formula; space group; functional; energy of the lowest non-ferromagnetic order relative to the ferromagnetic state [meV per magnetic atom]
Co17 Ir5 Pt35 Si7; P-42m; ML-r2SCAN; -1
Cr8 Cu1 Pd1 Se8 Te8; F-43m; ML-r2SCAN; 11
Ba1 In5 Mg7 Ni2 Pd2; Amm2; ML-r2SCAN; -2
LiSr6La2V3O16; C2/m; ML-r2SCAN+U; -3